Approximate values from a learned model (not first-principles results)

Task: estimate the ML-DD-RSH-CAM result for an oxygen monovacancy (V_O) in lanthanum lutetium oxide (LaLu7O12) in C2/c, monoclinic (remark: further charges may be stable).
Answer: (0/-1) defect level above the top of the valence band 6.25 eV

Task: estimate the ML-HSE06 result for an aluminum atom occupying a hafnium lattice site (Al_Hf) in cubic HfW2O8 (remark: further charges may be stable).
Answer: (0/-1) defect level above the top of the valence band 1.38 eV

Q: What does ML-r²SCAN with HSE06 band edges give for Li on Ca's site in CaCN2 in R-3m (remark: further charges may be stable)?
A: The (0/-1) defect level above the top of the valence band is 0.88 eV.

Q: What does ML-r²SCAN with HSE06 band edges give for a nickel atom occupying a lutetium lattice site (Ni_Lu) in lutetium nitride (LuN) in Fm-3m, cubic (remark: further charges may be stable)?
A: The (0/-1) defect level above the top of the valence band is 0.36 eV.

Task: estimate the ML-r²SCAN+rVV10 with HSE06 band edges result for a germanium monovacancy (V_Ge) in Cd1 Cu2 Ge3 S8 in P2, monoclinic (remark: further charges may be stable).
Answer: (0/-1) defect level above the top of the valence band 1.07 eV

Q: What does ML-HSE06 give for a fluorine monovacancy (V_F) in F1 O3 Se1 Y1 in P2_1/m, monoclinic (remark: further charges may be stable)?
A: The (0/-1) defect level above the top of the valence band is 5.13 eV.

Q: What does ML-HSE06 give for a nitrogen atom occupying an oxygen lattice site (N_O) in Au3 Ga2 In1 Mg4 O8 Se2 in P-1, triclinic (remark: further charges may be stable)?
A: The (0/-1) defect level above the top of the valence band is 0.15 eV.

Q: What does ML-r²SCAN with HSE06 band edges give for a magnesium atom occupying an aluminum lattice site (Mg_Al) in Al1 B1 Ba1 F2 O3 in P-62c, hexagonal (remark: further charges may be stable)?
A: The (0/-1) defect level above the top of the valence band is 2.20 eV.